Neural-network predictions for materials that may not exist:

ML-r2SCAN+rVV10 run on Cs₂PtC₂(11-20) (P-3m1) on gallium phosphide (110) (F-43m) (remark: this method failed a lab check) finished: interfacial work of separation = 0.48 J m⁻²
ML-r2SCAN+rVV10 run on antimony(0001)–platinum diselenide monolayer interface finished: rigid work of separation = 0.27 J m⁻²
ML-r2SCAN+rVV10 with HSE06 band edges run on cesium(110) (Im-3m) contact to Ag₂BaGeS₄(001) (I-42m) (remark: this method failed a lab check) finished: Schottky barrier Φn = 0.04 eV
ML-DFT (r2SCAN) run on triclinic AsCu₂NbNp₂O₁₃Sr in P-1 finished: electronic contribution to the dielectric constant from r2SCAN = 5.16